According to ML-r2SCAN on a learned potential's paths, Ir migration by the interstitial mechanism in Ir2As in I-43m (path: the easiest) has a barrier height for migration of 1.13 eV. According to ML-r2SCAN+rVV10 on a learned potential's paths, interstitial sulfur (S_i) diffusion in ZrCa2S4 in No. 140 (path: the easiest) has a barrier height for migration of 0.54 eV. At the ML-r2SCAN on a learned potential's paths level, interstitial copper (Cu_i) diffusion in Cu5Pt5Ba2 in No. 47 (path: the easiest) shows a barrier height for migration of 0.49 eV. At the ML-r2SCAN on a learned potential's paths level, vacancy-mediated magnesium self-diffusion in MoMgF5 in No. 15 (ion charge: 2, path: the easiest) shows a barrier height for migration of 1.26 eV. At the ML-HSE06 on a learned potential's paths level, Ac migration by the vacancy mechanism in BaAc2Te4 in I-42d (charge: 2, path: the easiest) shows a barrier height for migration of 1.65 eV. At the ML-HSE06 on a learned potential's paths level, interstitial selenium (Se_i) diffusion in Ge2Se5 in No. 142 (ion charge: 1, path: the easiest) shows a barrier height for migration of 0.57 eV. At the ML-r2SCAN on a learned potential's paths level, interstitial nitrogen (N_i) diffusion in Zr2Ti2N3 in No. 12 (path: the easiest) shows a barrier height for migration of 1.80 eV. At the ML-HSE06 on a learned potential's paths level, interstitial magnesium (Mg_i) diffusion in BaMgTe2 in No. 156 (ion charge: 2, path: the easiest) shows a barrier height for migration of 0.62 eV.